These calculated values have been blurred a little, so none is exact

baddeleyite (ZrO2), nearest-neighbour configuration of Ca occupying one Zr site and Ga at a site normally held by Zr
functional: approximate HSE06
remark: the host may rearrange around Ca_Zr–Ga_Zr(0); the host may rearrange around Ca_Zr(0)
E_B (neutral): 1.03 eV

4H-SiC in P63mc, substitutional S on the C sublattice beside substitutional Ge on the Si sublattice
functional: approximate HSE06
pair binding energy (Ge_Si(0) + S_C(+2) → Ge_Si–S_C(+2)): -0.58 eV

α-GaN, Li on Ga's site next to Mg on Ga's site
functional: approximate HSE06
remark: the host may rearrange around Li_Ga–Mg_Ga(0)
neutral binding energy: 0.74 eV